ML-r2SCAN+rVV10 gives monoclinic Ag2CdSnTe3O (space group Cm) (calculated at 300 K) a polycrystalline lattice thermal conductivity (100 nm grain size) of 0.6 W/m·K.

ML-r2SCAN gives monoclinic Na3Ca2US6 (space group C2/m) (calculated at 300 K) a polycrystalline lattice thermal conductivity (100 nm grain size) of 2.1 W/m·K.

ML-r2SCAN+rVV10 predicts that orthorhombic CuGa2AsTe2 (space group Cmc2_1) (calculated at 300 K) has a polycrystalline lattice thermal conductivity (100 nm grain size) of 5 W/m·K.

ML-r2SCAN+U+rVV10 predicts that monoclinic MnH4 (space group P2_1/c) (calculated at 300 K) has a polycrystalline lattice thermal conductivity (100 nm grain size) of 7 W/m·K.

ML-r2SCAN gives BaSr3Sb8O24 (space group P63/mcm) (at 300 K) a polycrystalline lattice thermal conductivity (100 nm grain size) of 2.8 W/m·K.

ML-r2SCAN+rVV10 predicts that olivine-type Ca2GeS4 (calculated at 300 K) has a polycrystalline lattice thermal conductivity (100 nm grain size) of 2.4 W/m·K.

ML-r2SCAN predicts that monoclinic SrVO2(AsO4) (space group P2_1/c) (calculated at 300 K) has a polycrystalline lattice thermal conductivity (100 nm grain size) of 1.8 W/m·K.

ML-r2SCAN gives triclinic BaRh2(Nb2O7)2 (space group P-1) (calculated at 300 K) a polycrystalline lattice thermal conductivity (100 nm grain size) of 2.4 W/m·K.

ML-r2SCAN+rVV10 gives hexagonal LiNbSeS (space group P6_3mc) (calculated at 300 K) a polycrystalline lattice thermal conductivity (100 nm grain size) of 8 W/m·K.

ML-r2SCAN predicts that trigonal Ba4Nb2O9 (space group P-3c1) (calculated at 300 K) has a polycrystalline lattice thermal conductivity (100 nm grain size) of 1.0 W/m·K.

ML-r2SCAN predicts that monoclinic SrSnS2 (space group P2_1/c) (calculated at 300 K) has a polycrystalline lattice thermal conductivity (100 nm grain size) of 1.7 W/m·K.

ML-r2SCAN predicts that cubic Zn7Si3O12Te (space group P-43n) (calculated at 300 K) has a polycrystalline lattice thermal conductivity (100 nm grain size) of 2.9 W/m·K.

ML-r2SCAN predicts that monoclinic Ba2Y2O5 (space group C2/m) (calculated at 300 K) has a polycrystalline lattice thermal conductivity (100 nm grain size) of 3.2 W/m·K.

ML-r2SCAN+U gives monoclinic Bi2ScAlO6 (space group P2_1/c) (calculated at 300 K) a polycrystalline lattice thermal conductivity (100 nm grain size) of 2.1 W/m·K.

ML-r2SCAN+U predicts that rhombohedral BiAlCr2O6 (space group R3) (calculated at 300 K) has a polycrystalline lattice thermal conductivity (100 nm grain size) of 5 W/m·K.

ML-r2SCAN+rVV10 gives orthorhombic aluminum oxybromide (space group Pmmn) (calculated at 300 K) a polycrystalline lattice thermal conductivity (100 nm grain size) of 9 W/m·K.

ML-r2SCAN predicts that orthorhombic europium borate (space group Pnma) (calculated at 300 K) has a polycrystalline lattice thermal conductivity (100 nm grain size) of 3.3 W/m·K.

ML-r2SCAN+rVV10 gives orthorhombic NaGdCl4 (space group Pbcn) (calculated at 300 K) a polycrystalline lattice thermal conductivity (100 nm grain size) of 0.7 W/m·K.

ML-r2SCAN+rVV10 gives monoclinic Ba5N2Se2 (space group C2/m) (calculated at 300 K) a polycrystalline lattice thermal conductivity (100 nm grain size) of 0.8 W/m·K.

ML-r2SCAN+rVV10 gives hexagonal calcium monophosphide (space group P-62m) (calculated at 300 K) a polycrystalline lattice thermal conductivity (100 nm grain size) of 6 W/m·K.

ML-r2SCAN gives wolframite-type gallium niobate (calculated at 300 K) a polycrystalline lattice thermal conductivity (100 nm grain size) of 6 W/m·K.

ML-r2SCAN gives monoclinic YWN3 (space group Pm) (calculated at 300 K) a polycrystalline lattice thermal conductivity (100 nm grain size) of 9 W/m·K.

ML-r2SCAN+rVV10 gives tetragonal lutetium oxybromide (space group P4/nmm) (calculated at 300 K) a polycrystalline lattice thermal conductivity (100 nm grain size) of 4 W/m·K.

ML-r2SCAN gives tetragonal K5Ho4Ge4O16F (space group I-4) (calculated at 300 K) a polycrystalline lattice thermal conductivity (100 nm grain size) of 1.7 W/m·K.